Estimates for ideal, clean interfaces

When I4/mcm TiSb2(112) on Pm-3m TlCl(110) is calculated with ML-r2SCAN+rVV10 (remark: this method failed a lab check: work of separation), the ideal work of separation (W_sep) is 0.8 J/m^2.
When Ba3P2O8 (0001) with a ThTe (110) overlayer is calculated with ML-r2SCAN+rVV10 (remark: this method failed a lab check: work of separation), the ideal work of separation (W_sep) is 0.5 J/m^2.
We ran ML-r2SCAN+rVV10 on Ti9Se2 (010) with a NbGe2 (10-10) overlayer and found that its ideal work of separation (W_sep) is 2.5 J/m^2.
We ran ML-r2SCAN+rVV10 on P4/mmm FePt(100) on R-3m NaN3(01-12) (remark: this method failed a lab check: work of separation) and found that its ideal work of separation (W_sep) is 1.5 J/m^2.